Rough figures, taken from calculations and perturbed at random

Within approximate HSE06, a nearest-neighbor pair of a missing O atom and N at an O site in HfO2 in Pca21 (remark: N_O–v_O(+5) may not be converged; a level of N_O–v_O may be missing) is found to have a +5/+3 level below the conduction band minimum of 4.84 eV.